# Approximate values from a learned model

When melt-quenched amorphous Al₀.₆₈Hf₀.₁₆Si₀.₁₁Y₀.₀₅O₁.₆₃₅ is calculated with ML-r2SCAN with HSE06's shift (remark: a learned potential made the glass; this method failed a lab check), the estimated Tauc gap is 6.02 eV.